These calculated values have been blurred a little, so none is exact

When substitutional Y on the Hf sublattice next to Y replacing a Hf atom in monoclinic HfO2 is calculated with approximate HSE06, the binding energy of the pair in charge state 0 is 0.28 eV.